Properties predicted by machine learning for materials that may not exist (not calculations).

When amorphous Si82Sc12B6 oxide is calculated with ML-r2SCAN (remark: a learned potential made the glass), the static dielectric constant is 4.62. When amorphous W72Si28 oxide is calculated with ML-r2SCAN (remark: a learned potential made the glass), the static dielectric constant is 8.5. When amorphous Sn83S12Zn5 oxide is calculated with ML-r2SCAN (remark: a learned potential made the glass), the static dielectric constant is 13.5. We ran ML-r2SCAN on Al18.6Nb8.4Hf6Si2.1O65 glass (remark: a learned potential made the glass) and found that its static dielectric constant is 13.0.